Machine-learning estimates (not first-principles results):

| formula | space group | system | method | remark | result |
|---|---|---|---|---|---|
| P-6m2 LiPd(0001) on top of Ia-3 dysprosium oxide (110) | - | - | ML-r²SCAN+rVV10 with HSE06 band edges | this method failed a lab check; 4f levels left out | φ_Bn 1.75 eV |
| InPtYb | P-62m | (11-20) slab | ML-RPBE | - | E_ads(N) from RPBE 0.28 eV |